BeCdMg2P4 [Pc] was studied in ML-r2SCAN, where its estimated bandgap energy equals 1.24 eV.

Within ML-r2SCAN, ScNbGa3CuRu4 [Amm2] is found to have an estimated bandgap energy of 0.00 eV.

KNa2Y9In6Se18 [P-1] was studied in ML-r2SCAN+rVV10, where its estimated bandgap energy equals 1.25 eV.

Tb3NdTi3Nb9 [I4/mmm] was studied in ML-r2SCAN (remark: 4f levels left out), where its estimated bandgap energy equals 0.00 eV.